Estimates for ideal, clean interfaces

{"compound": "Y4C5(110) on top of dicobalt silicide (100)", "method": "ML-estimated r2SCAN+rVV10", "ideal work of separation [J m-2]": 3.4}
{"compound": "zinc(10-10) on top of barium zinc oxysulfide (110)", "method": "ML-estimated r2SCAN+rVV10", "remark": "this method failed a lab check: work of separation", "ideal work of separation [J m-2]": 1.1}
{"compound": "bismuth(0001) in contact with Mo-terminated dimolybdenum boride (001) (CuAl2 type)", "method": "ML-estimated r2SCAN+rVV10", "remark": "this method has passed no lab check, and failed one on pairs that react", "ideal work of separation [J m-2]": 2.4}
{"compound": "iron monostannide (10-10) on top of palladium monosilicide (011)", "method": "ML-estimated r2SCAN+rVV10", "ideal work of separation [J m-2]": 2.1}
{"compound": "LaPd3(111) on top of lithium iodide (110)", "method": "ML-estimated r2SCAN+rVV10", "remark": "this method failed a lab check: work of separation", "ideal work of separation [J m-2]": 0.8}
{"compound": "Pm-3m Ti3AlC(100) on Pbcn FeAl3Si2(001)", "method": "ML-estimated r2SCAN+rVV10", "ideal work of separation [J m-2]": 3.6}
{"compound": "potassium chloride (100) on top of lithium fluoride (100)", "method": "ML-estimated r2SCAN+rVV10", "ideal work of separation [J m-2]": 0.3}
{"compound": "scandium(0001) in contact with tantalum nitride (110) (rock salt structure)", "method": "ML-estimated r2SCAN+rVV10", "remark": "this method has passed no lab check, and failed one on pairs that react", "ideal work of separation [J m-2]": 4.2}
{"compound": "Sr3GaN3(0001) on top of cadmium fluoride (111)", "method": "ML-estimated r2SCAN+rVV10", "ideal work of separation [J m-2]": 1.5}
{"compound": "P63/mmc Ti(10-10) on C2/m Lu2Si2O7(010)", "method": "ML-estimated r2SCAN+rVV10", "remark": "this method failed a lab check: work of separation", "ideal work of separation [J m-2]": 2.2}
{"compound": "pentatantalum trisilicide (110) on top of NbRuSb(110)", "method": "ML-estimated r2SCAN+rVV10", "remark": "this method failed a lab check: work of separation", "ideal work of separation [J m-2]": 3.7}
{"compound": "scandium dodecaboride (110) on top of LiGa(110)", "method": "ML-estimated r2SCAN+rVV10", "ideal work of separation [J m-2]": 2.5}
{"compound": "titanium diboride (10-11) on top of Zr3Al3C5(0001)", "method": "ML-estimated r2SCAN+rVV10", "ideal work of separation [J m-2]": 2.5}
{"compound": "dicobalt boride (101) on top of rubidium oxide (110)", "method": "ML-estimated r2SCAN+rVV10", "remark": "this method failed a lab check: work of separation", "ideal work of separation [J m-2]": 1.2}
{"compound": "cesium(110) on top of Cu6Sn5(001)", "method": "ML-estimated r2SCAN+rVV10", "ideal work of separation [J m-2]": 1}
{"compound": "silver(110) on top of discandium carbide (10-10)", "method": "ML-estimated r2SCAN+rVV10", "ideal work of separation [J m-2]": 2.3}
{"compound": "indium(101) on top of magnesium heptaboride (001)", "method": "ML-estimated r2SCAN+rVV10", "remark": "this method failed a lab check: work of separation", "ideal work of separation [J m-2]": 1.8}
{"compound": "Cu2HgSiS4(010) on top of ε-GaSe(0001)", "method": "ML-estimated r2SCAN+rVV10", "ideal work of separation [J m-2]": 0.3}
{"compound": "zirconium monogermanide (110) on top of zinc phosphide (100)", "method": "ML-estimated r2SCAN+rVV10", "remark": "this method failed a lab check: work of separation", "ideal work of separation [J m-2]": 1.7}
{"compound": "ditantalum silicide (211) on top of FeNi(101)", "method": "ML-estimated r2SCAN+rVV10", "ideal work of separation [J m-2]": 4.2}
{"compound": "Cu15Si4(100) on top of CoPt(001)", "method": "ML-estimated r2SCAN+rVV10", "ideal work of separation [J m-2]": 4.3}
{"compound": "indium(101) on top of indium phosphide (100)", "method": "ML-estimated r2SCAN+rVV10", "remark": "this method failed a lab check: work of separation", "ideal work of separation [J m-2]": 1.2}
{"compound": "P6/mmm LaCu2(10-11) on Pm-3m SrHg(100)", "method": "ML-estimated r2SCAN+rVV10", "ideal work of separation [J m-2]": 1.8}
{"compound": "P-6m2 MoP(10-10) on Immm Nb3B4(001)", "method": "ML-estimated r2SCAN+rVV10", "ideal work of separation [J m-2]": 5}
{"compound": "calcium titanate (100) on top of lanthanum nitride (100)", "method": "ML-estimated r2SCAN+rVV10", "ideal work of separation [J m-2]": 1}
{"compound": "titanium digermanide (111) on top of dicobalt boride (101)", "method": "ML-estimated r2SCAN+rVV10", "ideal work of separation [J m-2]": 3.5}
{"compound": "Fd-3m La2Hf2O7(110) on P21/m PbTi3O7(100)", "method": "ML-estimated r2SCAN+rVV10", "ideal work of separation [J m-2]": 1.4}
{"compound": "scandium antimonide (100) on top of thorium(100)", "method": "ML-estimated r2SCAN+rVV10", "ideal work of separation [J m-2]": 1.7}
{"compound": "tungsten carbide (11-20) on top of niobium ditelluride (20-1)", "method": "ML-estimated r2SCAN+rVV10", "ideal work of separation [J m-2]": 1.4}
{"compound": "iridium(111) in contact with vanadium nitride (110) (rock salt type)", "method": "ML-estimated r2SCAN+rVV10", "remark": "this method has passed no lab check, and failed one on pairs that react", "ideal work of separation [J m-2]": 3.6}
{"compound": "YRh2(100) on top of Nb3Te(100)", "method": "ML-estimated r2SCAN+rVV10", "ideal work of separation [J m-2]": 4.5}
{"compound": "lutetium(10-11) on top of KLaTe2(10-11)", "method": "ML-estimated r2SCAN+rVV10", "remark": "this method failed a lab check: work of separation", "ideal work of separation [J m-2]": 0.9}